Values estimated by a neural network (not calculations)

ML-r2SCAN, from the Fermi surface run on Sc2CrCo3 (space group P63/mmc) finished: directionally averaged Drude plasma energy = 2.6 eV
ML-DFT-r2SCAN run on hexagonal Ti6MnGa2 (space group P-62m) finished: unscreened plasma frequency = 2.2 eV
ML-DFT-r2SCAN run on Ca5Mg10Sc9Ti6 (space group R-3) finished: unscreened plasma frequency = 1.5 eV
ML-r2SCAN+rVV10 run on tetragonal Ga2SnSb (space group I-42d) finished: unscreened plasma frequency = 4.5 eV
ML-DFT-r2SCAN run on Au2BS3 (space group Cc) finished: unscreened plasma frequency = 2.4 eV
ML-DFT-r2SCAN run on tetragonal NiCo3Zn4 (space group I4/mmm) finished: unscreened plasma frequency = 4.6 eV
ML-DFT-r2SCAN run on orthorhombic IrPd6Cu2 (space group Fmmm) finished: unscreened plasma frequency = 4.6 eV
ML-DFT-r2SCAN run on tetragonal Hf2FeCoIr2Al2 (space group P-4m2) finished: unscreened plasma frequency = 3.3 eV
ML-DFT-r2SCAN run on hexagonal YAuZr (space group P6_3mc) finished: unscreened plasma frequency = 2.1 eV
ML-DFT-r2SCAN run on tetragonal Y2ZrZn (space group P4/mmm) finished: unscreened plasma frequency = 2.9 eV
ML-DFT-r2SCAN run on Ir4Pt2Rh2W (space group P63/mcm) finished: unscreened plasma frequency = 5.0 eV
ML-DFT-r2SCAN run on tetragonal YScTaIr2 (space group I-4m2) finished: unscreened plasma frequency = 3.4 eV